Approximate values from a learned model (not first-principles results).

We ran ML-r2SCAN with HSE06's shift on amorphous Te-Ga-Ge-As (27 at.% Ga, 17 at.% Ge and 4 at.% As, balance Te) (remark: a learned potential made the glass; this method failed a lab check) and found that its estimated Tauc gap is 0.8 eV.
When As1 Bi1 F12 Ir1 Sb1 (space group C2/m) is calculated with ML-DFT-r2SCAN, the estimated band-gap energy is 1.7 eV.
We ran ML-DFT-HSE06 on In₂H₃₃C₂₈Br₄N₃ (space group P2₁/m) and found that its estimated band-gap energy is 3.2 eV.
We ran ML-DFT-r2SCAN on Bi2 Mg1 O6 Sc1 (space group R3) and found that its E_form is -2.1 eV/atom.
We ran ML-DFT-r2SCAN on Hf3 N1 Sb1 (space group Cmcm) and found that its E_form is -1.1 eV/atom.
When a film of Nb₃Ru on a-HfO₂, interfacial oxygen 4.5 nm⁻² is calculated with ML-DFT-r2SCAN (remark: a learned potential made the glass), the work of separation W_sep without relaxation is 3.4 J/m^2.
When Ga1 Pt2 Zr8 (space group C2/m) is calculated with ML-DFT-r2SCAN, the electron-phonon resistivity at 300 K is 105 μΩ cm.
We ran ML-DFT-r2SCAN on PtB3P2 (space group P1) and found that its optical dielectric constant is 18.